ML estimates for materials that may not exist (not first-principles results).

At the ML-r2SCAN with HSE06 band edges level, the point defect As_Al in Mg₃Al₂As₄ [C2/c] (at the allowed chemical potentials that minimize its formation energy) (remark: further charges may be stable) shows a formation energy with Fermi level in mid gap of 1.37 eV.

At the ML model of the study of a defect (r2SCAN+rVV10, against HSE06's band edges) level, the point defect Hᵢ in Ga₃₁BiAs₂₃P₉ [Cmc2₁] (remark: further charges may be stable) shows a defect's formation energy in mid-gap, under the growth that favours it of 1.43 eV.